Machine-learning estimates, not calculations

With ML-estimated r2SCAN meta-GGA, we obtain for interstitial vanadium diffusion in SiC (F-43m, cubic) (3C, 2+ charge state) a migration barrier of 2.87 eV. Calculations on the scandium–calcium complex (ScAl–CaAl) in AlN with estimated HSE06 hybrid DFT yield a binding energy (positive if they attract) (Fermi level at mid-gap) of -0.04 eV. With ML-predicted HSE06 hybrid DFT, we obtain for the hafnium–chlorine complex (HfGa–ClN) in GaN a binding energy (positive if they attract) (between neutral defects) of 0.17 eV. Calculations on Ag on Hf's site next to Cd on Hf's site in HfO2 (Pca21) with surrogate HSE06 hybrid DFT yield a binding energy (positive if they attract) (Fermi level at mid-gap) of -0.73 eV. With ML-estimated HSE06 hybrid DFT, we obtain for N on O's site next to S on O's site in HfSiO4 (I41/amd) a binding energy (positive if they attract) (Fermi level at mid-gap) of 0.07 eV. With ML-r2SCAN meta-GGA, we obtain for oxygen-vacancy-assisted migration of oxygen-site sulfur in BeO (P63mc, hexagonal) (wurtzite, neutral charge state) a migration barrier of 5.01 eV. With ML-HSE06 hybrid DFT, we obtain for the vacancy–magnesium complex (VO–MgSn) in rutile SnO2 (P42/mnm, tetragonal) a binding energy (positive if they attract) (Mg_Sn(-1) + v_O(+2) → Mg_Sn–v_O(+1)) of 1.69 eV. With surrogate HSE06 hybrid DFT, we obtain for S migration by the interstitial mechanism in C (Fd-3m) (diamond-cubic, charge -2) a migration barrier of 3.49 eV. With ML-estimated HSE06 hybrid DFT, we obtain for the molybdenum–fluorine complex (MoGa–FO) in β-Ga2O3 (remark: shallow levels aren't counted) a transition level above valence band (+2/+1) of 2.58 eV. Calculations on the zinc–selenium complex (ZnSi–SeO) in alpha-quartz SiO2 with surrogate HSE06 hybrid DFT yield a binding energy (positive if they attract) (Se_O(+1) + Zn_Si(+1) → Se_O–Zn_Si(+2)) of 5.61 eV. With surrogate HSE06 hybrid DFT, we obtain for interstitial Cr next to interstitial Cu in diamond cubic Si (Fd-3m) a binding energy (positive if they attract) (Fermi level at the valence band's top) of -0.09 eV. Calculations on Ge(i) diffusion in TiO2 (I41/amd, tetragonal) (anatase, 2+ charge state) with ML-r2SCAN meta-GGA yield a migration barrier of 1.16 eV. Calculations on the silicon–lutetium complex (SiZr–LuZr) in zircon-type ZrSiO4 with ML-estimated HSE06 hybrid DFT yield a binding energy (positive if they attract) (Lu_Zr(-1) + Si_Zr(+1) → Lu_Zr–Si_Zr(0)) of 0.51 eV. With ML-predicted HSE06 hybrid DFT, we obtain for Mg on B's site next to Zn on B's site in h-BN (P63/mmc) a binding energy (positive if they attract) (Mg_B(0) + Zn_B(-1) → Mg_B–Zn_B(-1)) of 0.71 eV. Calculations on the lanthanum–beryllium complex (LaHf–BeZr) in HfZrO4 (Pc, monoclinic) (ordered arrangement of the alloy atoms) with ML-HSE06 hybrid DFT yield a binding energy (positive if they attract) (between neutral defects) of 1.76 eV. With ML-predicted r2SCAN meta-GGA, we obtain for Ni(i) diffusion in ZrO2 (P42/nmc, tetragonal) (tetragonal, neutral charge state) a migration barrier of 1.33 eV. Calculations on B on Ga's site next to F on As's site in zinc-blende GaAs (F-43m) with surrogate HSE06 hybrid DFT yield a binding energy (positive if they attract) (B_Ga(0) + F_As(-2) → B_Ga–F_As(-2)) of 0.44 eV. With ML-predicted HSE06 hybrid DFT, we obtain for the zinc–aluminum complex (ZnGe–AlGe) in Ge (remark: shallow levels aren't counted) a transition level above valence band (-2/-3) of 0.52 eV. With ML-HSE06 hybrid DFT, we obtain for Sn on Ga's site next to Zn on In's site in InGaZnO4 (P2/m) (an ordered alloy) (remark: shallow levels aren't counted) a transition level above valence band (+1/0) of 0.3 eV. Calculations on Sc on Sn's site next to a vacancy of O in α-SnO (P4/nmm) with ML-HSE06 hybrid DFT (remark: shallow levels aren't counted) yield a transition level above valence band (+1/-1) of 0.51 eV. Calculations on aluminum-vacancy-assisted migration of aluminum-site antimony in Al2O3 (C2/m, monoclinic) (θ-phase, 1- charge state) with ML-predicted r2SCAN meta-GGA yield a migration barrier of 2.96 eV. Calculations on magnesium-vacancy-assisted migration of magnesium-site sodium in MgO (3- charge state) with surrogate HSE06 hybrid DFT yield a migration barrier of 2 eV. Calculations on the nitrogen–zirconium complex (N(i)–Zr(W)) in 2H-WSe2 with ML-estimated HSE06 hybrid DFT yield a binding energy (positive if they attract) (Zr_W(-1) + N_i(+2) → Zr_W–N_i(+1)) of 1.74 eV. Calculations on Ga on Si's site next to In on Si's site in zinc-blende SiGe (F-43m) (an ordered alloy) with estimated HSE06 hybrid DFT (remark: shallow levels aren't counted) yield a transition level below conduction band (-1/-2) of 0.87 eV.